# Properties predicted by machine learning (not first-principles results)

Crystal & Symmetry & System & Method & Result \\
\hline
LaZrTi & P4/nmm & (111) surface & ML-RPBE & RPBE-calculated oxygen adsorption energy ΔE_O* -3.03 eV \\
BaSe3S4 & P3 & (11-20) surface & an ML model of the study of adsorption in HSE06 (starting from r²SCAN+rVV10's structures) & HSE06 adsorption energy of S 0.50 eV \\
Ge3Re4(110) slab & #220 & - & ML-RPBE & RPBE-calculated adsorption energy E_ads for CH3 0.46 eV \\
S19Sb10(100) slab & #86 & - & an ML model of the study of adsorption in HSE06+D4 (starting from r²SCAN+rVV10's structures) & E_ads(O) from HSE06+D4 1.63 eV \\
AuCa2FeN(101) slab & #123 & - & ML-DFT (r2SCAN) & r²SCAN adsorption energy of H -0.71 eV \\
PtSnTe(100) slab & #198 & - & ML-RPBE & RPBE-calculated carbon adsorption energy ΔE_C* 4.29 eV \\
B10Er3Ni19(001) slab & #12 & - & ML-DFT (r2SCAN) & r²SCAN adsorption energy of F -2.10 eV \\
Al4Ca2Co3Si5(10-11) slab & #164 & - & ML-RPBE & RPBE-calculated adsorption energy E_ads for CH3 0.43 eV \\
CuHf2Rh(211) slab & #123 & - & ML-RPBE & RPBE-calculated adsorption energy E_ads for OH -1.89 eV \\
In3Pd2Y3(10-10) slab & #189 & - & an ML model of the study of adsorption in HSE06+D4 (starting from r²SCAN+rVV10's structures) & E_ads(S) from HSE06+D4 -2.98 eV \\
Zr5Ti3Mn2Zn3N12 & Pmmm & (114) surface & an ML model of the study of adsorption in HSE06 (starting from r²SCAN+rVV10's structures) & HSE06 adsorption energy of O -0.59 eV \\
Al2MgS4(02-21) slab & #166 & - & an ML model of the study of adsorption in HSE06 (starting from r²SCAN's structures) & HSE06 adsorption energy of O 1.51 eV \\
ReSi2(11-22) slab & #180 & - & ML-RPBE & RPBE-calculated sulfur adsorption energy ΔE_S* -1.22 eV \\
Lu7N16Zr8(10-14) slab & #166 & - & ML-DFT (r2SCAN) & r²SCAN adsorption energy of F -2.37 eV \\
HfCr5P3 & P21/m & (013) surface & an ML model of the study of adsorption in HSE06+D4 (starting from r²SCAN's structures) & E_ads(O) from HSE06+D4 -2.11 eV \\
IrO16Ru7(010) slab & #71 & - & an ML model of the study of adsorption in HSE06+D4 (starting from r²SCAN's structures) & E_ads(H) from HSE06+D4 -1.26 eV \\